| crystal | theory | remark | result |
|---|---|---|---|
| interface of KTaO₃ with KₓAg₁₋ₓNbO₃ (x = 0.5), coherently strained to (001)-oriented KTaO₃ | an ML model of a dielectric-dependent hybrid+SOC | this method failed a lab check | VBO (KTaO₃ − K₀.₅Ag₀.₅NbO₃) -0.5 eV |
| interface of SrZrO₃ with Sr₀.₅Ca₀.₅Sn₀.₂₅Ti₀.₇₅O₃, coherently strained to (001)-oriented Sr₀.₅Ca₀.₅SnO₃ | an ML model of a dielectric-dependent hybrid+SOC | this method failed a lab check | VBO (SrZrO₃ − Sr₀.₅Ca₀.₅Sn₀.₂₅Ti₀.₇₅O₃) -0.5 eV |
| interface of β-AlInₓGa₁₋ₓO₃ (x = 0.25) with β-Al₁.₂₅In₀.₂₅Ga₀.₅O₃, coherently strained to (2̄01)-oriented β-Al₀.₇₅In₀.₂₅GaO₃ | an ML model of a dielectric-dependent hybrid+SOC | this method failed a lab check | VBO (β-AlIn₀.₂₅Ga₀.₇₅O₃ − β-Al₁.₂₅In₀.₂₅Ga₀.₅O₃) 0.1 eV |
| interface of β-AlGaO₃ with β-AlInₓGa₁₋ₓO₃ (x = 0.5), coherently strained to (010)-oriented β-Al₀.₂₅Ga₁.₇₅O₃ | an ML model of a dielectric-dependent hybrid+SOC | this method failed a lab check | VBO (β-AlGaO₃ − β-AlIn₀.₅Ga₀.₅O₃) 0.0 eV |
| interface of PbHfₓTi₁₋ₓO₃ (x = 0.75) with KNbO₃, coherently strained to (001)-oriented PbSn₀.₅Ti₀.₅O₃ | an ML model of a dielectric-dependent hybrid+SOC | this method failed a lab check | VBO (PbHf₀.₇₅Ti₀.₂₅O₃ − KNbO₃) 0.8 eV |
| interface of β-(InₓGa₁₋ₓ)₂O₃ (x = 0.125) with β-Al₁.₂₅In₀.₂₅Ga₀.₅O₃, coherently strained to (010)-oriented β-Al₀.₂₅Ga₁.₇₅O₃ | an ML model of a dielectric-dependent hybrid+SOC | this method failed a lab check | VBO (β-In₀.₂₅Ga₁.₇₅O₃ − β-Al₁.₂₅In₀.₂₅Ga₀.₅O₃) 0.1 eV |
| interface of YLuO₃ with LaLuO₃, coherently strained to (001)-oriented LaScO₃ | an ML model of a dielectric-dependent hybrid+SOC | this method failed a lab check | VBO (YLuO₃ − LaLuO₃) 0.0 eV |
| interface of BiAlO₃ with BaₓPb₁₋ₓTiO₃ (x = 0.5), coherently strained to (001)-oriented LaGaO₃ | an ML model of a dielectric-dependent hybrid+SOC | this method failed a lab check | VBO (BiAlO₃ − Ba₀.₅Pb₀.₅TiO₃) -0.4 eV |
| interface of SrₓPb₁₋ₓTiO₃ (x = 0.5) with CaHfₓGe₁₋ₓO₃ (x = 0.75), coherently strained to (001)-oriented KTaO₃ | an ML model of a dielectric-dependent hybrid+SOC | this method failed a lab check | VBO (Sr₀.₅Pb₀.₅TiO₃ − CaHf₀.₇₅Ge₀.₂₅O₃) 1.4 eV |
| interface of β-Al₁.₅In₀.₂₅Ga₀.₂₅O₃ with β-AlₓIn₁₋ₓGaO₃ (x = 0.75), coherently strained to (001)-oriented β-Ga₂O₃ | an ML model of a dielectric-dependent hybrid+SOC | this method failed a lab check | VBO (β-Al₁.₅In₀.₂₅Ga₀.₂₅O₃ − β-Al₀.₇₅In₀.₂₅GaO₃) -0.3 eV |
| interface of Ca₀.₅Pb₀.₅Zr₀.₂₅Ti₀.₇₅O₃ with BiScₓLu₁₋ₓO₃ (x = 0.25), coherently strained to (001)-oriented KTaO₃ | an ML model of a dielectric-dependent hybrid+SOC | this method failed a lab check | VBO (Ca₀.₅Pb₀.₅Zr₀.₂₅Ti₀.₇₅O₃ − BiSc₀.₂₅Lu₀.₇₅O₃) 0.1 eV |
| Ca0.5Pb0.5Hf0.5Ti0.5O3/PbSnO3 on BaSnO3(001) | an ML model of a dielectric-dependent hybrid+SOC | this method failed a lab check | VBO (Ca₀.₅Pb₀.₅Hf₀.₅Ti₀.₅O₃ − PbSnO₃) 0.5 eV |
| LaAlO3/Ba0.5Pb0.5Hf0.75Ge0.25O3 on SrTiO3(001) | an ML model of a dielectric-dependent hybrid+SOC | this method failed a lab check | VBO (LaAlO₃ − Ba₀.₅Pb₀.₅Hf₀.₇₅Ge₀.₂₅O₃) -0.6 eV |
| interface of NaTaO₃ with La₀.₅Bi₀.₅Ga₀.₂₅Sc₀.₇₅O₃, coherently strained to (001)-oriented BaTi₀.₅Ge₀.₅O₃ | an ML model of a dielectric-dependent hybrid+SOC | this method failed a lab check | VBO (NaTaO₃ − La₀.₅Bi₀.₅Ga₀.₂₅Sc₀.₇₅O₃) -0.9 eV |
| interface of NaₓAg₁₋ₓNbO₃ (x = 0.5) with SrTiO₃, coherently strained to (001)-oriented K₀.₅Ag₀.₅NbO₃ | an ML model of a dielectric-dependent hybrid+SOC | this method failed a lab check | VBO (Na₀.₅Ag₀.₅NbO₃ − SrTiO₃) 0.3 eV |
| interface of NaTaO₃ with AgSbO₃, coherently strained to (001)-oriented LaAl₀.₇₅Sc₀.₂₅O₃ | an ML model of a dielectric-dependent hybrid+SOC | this method failed a lab check | VBO (NaTaO₃ − AgSbO₃) -1.1 eV |
| interface of β-(AlₓGa₁₋ₓ)₂O₃ (x = 0.375) with β-(InₓGa₁₋ₓ)₂O₃ (x = 0.125), coherently strained to (010)-oriented β-Al₁.₂₅Ga₀.₇₅O₃ | an ML model of a dielectric-dependent hybrid+SOC | this method failed a lab check | VBO (β-Al₀.₇₅Ga₁.₂₅O₃ − β-In₀.₂₅Ga₁.₇₅O₃) 0.0 eV |
| interface of PbHfₓSn₁₋ₓO₃ (x = 0.25) with CaZrO₃, coherently strained to (001)-oriented PbSnO₃ | an ML model of a dielectric-dependent hybrid+SOC | this method failed a lab check | VBO (PbHf₀.₂₅Sn₀.₇₅O₃ − CaZrO₃) 1.0 eV |
| interface of NaTaO₃ with LaGaO₃, coherently strained to (001)-oriented LaAl₀.₅Sc₀.₅O₃ | an ML model of a dielectric-dependent hybrid+SOC | this method failed a lab check | VBO (NaTaO₃ − LaGaO₃) -0.2 eV |
| interface of LaGaO₃ with CaHfO₃, coherently strained to (001)-oriented SrTiO₃ | an ML model of a dielectric-dependent hybrid+SOC | this method failed a lab check | VBO (LaGaO₃ − CaHfO₃) 0.3 eV |
| interface of β-(AlₓGa₁₋ₓ)₂O₃ (x = 0.625) with β-AlₓIn₁₋ₓGaO₃ (x = 0.75), coherently strained to (001)-oriented β-Al₁.₂₅Ga₀.₇₅O₃ | an ML model of a dielectric-dependent hybrid+SOC | this method failed a lab check | VBO (β-Al₁.₂₅Ga₀.₇₅O₃ − β-Al₀.₇₅In₀.₂₅GaO₃) -0.2 eV |
| interface of β-AlₓIn₁₋ₓGaO₃ (x = 0.75) with β-AlGaO₃, coherently strained to (001)-oriented β-Al₁.₅In₀.₅O₃ | an ML model of a dielectric-dependent hybrid+SOC | this method failed a lab check | VBO (β-Al₀.₇₅In₀.₂₅GaO₃ − β-AlGaO₃) 0.1 eV |
| interface of NaNbO₃ with SrZrₓSn₁₋ₓO₃ (x = 0.5), coherently strained to (001)-oriented SrTiO₃ | an ML model of a dielectric-dependent hybrid+SOC | this method failed a lab check | VBO (NaNbO₃ − SrZr₀.₅Sn₀.₅O₃) 0.5 eV |
| interface of SrZrO₃ with SrSnO₃, coherently strained to (001)-oriented GdScO₃ | an ML model of a dielectric-dependent hybrid+SOC | this method failed a lab check | VBO (SrZrO₃ − SrSnO₃) 0.2 eV |